Machine-learning estimates, not calculations

| formula | theory | remark | work of separation (WoS) [J m⁻²] |
|---|---|---|---|
| hexagonal NdGa₂(0001) on top of tetragonal Zr₃GeO₈(001) | estimated r2SCAN+rVV10 | this method failed a lab check: work of separation | 2.8 |
| cubic MgPd(111) on top of cubic PrB₆(111) | estimated r2SCAN+rVV10 | - | 2 |